Approximate values from a learned model (not first-principles results).

When a neutral S vacancy in LiMg2CoFeS5 (P4/mmm) (S-rich) is calculated with ML-r2SCAN meta-GGA, the formation enthalpy is 2.65 eV.

We ran ML-r2SCAN+U on Nb4V3FeO13 (I222) and found that its enthalpy of formation is -2.61 eV atom⁻¹.

We ran ML-r2SCAN meta-GGA on the TiRh₆Ge (100) surface (P4/mmm) and found that its specific surface energy is 2.22 J/m^2.

We ran ML-HSE06 on a learned potential's paths on Al hopping between interstitial positions in La₃Al₅S₁₂ (Ia3̄d) (ion charge: 1, path: the easiest) and found that its migration barrier is 1.28 eV.

When Tc solute in hcp Co at 650 K is calculated with ML-r2SCAN meta-GGA, the grain-boundary segregation free energy ΔG_seg is -0.22 eV.

When Cs₂RbK₃H₆ (C2/m) is calculated with ML-r2SCAN+rVV10, the conduction-band effective mass is 0.53 m_0.

We ran ML-r2SCAN meta-GGA on a-HfSiO₄ covered by Ir₃Zr (remark: a learned potential made the glass; this method failed a lab check) and found that its WF_eff is 4.49 eV.

We ran ML-r2SCAN+rVV10 with HSE06 band edges on lead(001) deposited on barium tungstate (001) (scheelite structure) and found that its n-SBH is 2.06 eV.